# Values estimated by a neural network for real and hypothetical materials (not first-principles results)

ML-r²SCAN+U and HSE06 run on Sr2VMoO6 (C2/m, #12) finished: electronic permittivity = 8.3
ML-r²SCAN and HSE06 run on K2Mo2O7 (P-1) finished: electronic permittivity = 3.03
ML-HSE06, on the structure from r²SCAN+U run on Li5Fe3O8 (C2, #5) finished: electronic permittivity = 5.25
ML-r2SCAN run on VCoSi (F-43m) finished: electronic permittivity = 25.0
ML-HSE06 run on BaHf4(PO4)6 (R-3, #148) finished: electronic permittivity = 2.74
ML-r²SCAN and r²SCAN+rVV10 run on Ba4SbAsO (I4mm, #107) finished: electronic permittivity = 7.69
ML-r2SCAN run on barium tungsten oxide (P21/c, #14) finished: electronic permittivity = 3.85
ML-HSE06 run on ordered SrMg0.5Cd0.5SbF (P-1, #2) finished: electronic permittivity = 7.04
ML-HSE06 run on CaSc2Se4 (Pnma, #62) finished: electronic permittivity = 7.14
ML-HSE06 run on LiGd2OsO6 (Pm, #6) finished: electronic permittivity = 4.70
ML-r2SCAN run on Na4OCl2 (I4/mmm, #139) finished: electronic permittivity by r2SCAN = 2.47
ML-r2SCAN run on Cs2ZrZnTeSe4S2 (P63mc) finished: electronic permittivity by r2SCAN = 6.66